ordered In0.875Al0.125P (F-43m), interstitial Al diffusion, ion charge: 3, path: the easiest by ML-HSE06 on a learned potential's paths -> migration energy 1.58 eV
Ti2MoN5(110) surface (C2/m) by ML-DFT (r2SCAN) -> electron work function 4.53 eV